Estimated by a model fitted to DFT

{"formula": "3C-SiC", "case": "diffusion of C-site Ru via C vacancies, q = 0", "xc": "estimated r²SCAN", "migration barrier [eV]": 5.43}
{"formula": "Ga2O3", "sg": "C2/m", "case": "Co migration by the interstitial mechanism, β-phase, charge +2", "xc": "surrogate HSE", "migration barrier [eV]": 0.38}
{"formula": "CaF2", "sg": "Fm-3m", "case": "Br migration by the interstitial mechanism, fluorite-type, charge +1", "xc": "estimated HSE", "migration barrier [eV]": 1.13}
{"formula": "θ-Al2O3", "sg": "C2/m", "case": "W on Al's site next to interstitial Na", "xc": "ML-predicted HSE", "association energy (W(Al) (q = 0) + Na(i) (q = +1) → (W(Al)-Na(i)) (q = +1), > 0 is attractive) [eV]": 0.24}